{"compound": "monoclinic AlSc2SiZn", "space_group": "C2, monoclinic", "method": "ML-r2SCAN meta-GGA", "ħω_p [eV]": 3.3}
{"compound": "orthorhombic Al3GeLa3", "space_group": "Imm2, orthorhombic", "method": "ML-r2SCAN meta-GGA", "estimated energy band gap [eV]": 0.0}
{"compound": "monoclinic FLaMoO4", "space_group": "P21/c, monoclinic", "method": "ML-HSE06 hybrid DFT", "estimated energy band gap [eV]": 5.5}
{"compound": "melt-quenched amorphous 65.9HfO2–17.6B2O3–16.5CaO (mol%)", "method": "ML-r2SCAN+rVV10", "remark": "a learned potential made the glass", "formation energy [eV atom⁻¹]": -3.4}